Rough figures, taken from calculations and perturbed at random

Formula & Space group & System & Functional & Remark & Binding energy Eb (positive if bound) for Fermi level at the host's own trapped hole's level [eV] \\
\hline
monoclinic HfO2 & P2_1/c & complex of fluorine in an interstitial position and a substitutional titanium impurity at the hafnium site & approximate HSE06 & the host may rearrange around Ti_Hf–F_i(0); Ti_Hf–F_i can rearrange into a lower defect; F_i(+1) can rearrange into a lower defect; F_i can rearrange into a lower defect & 0.17 \\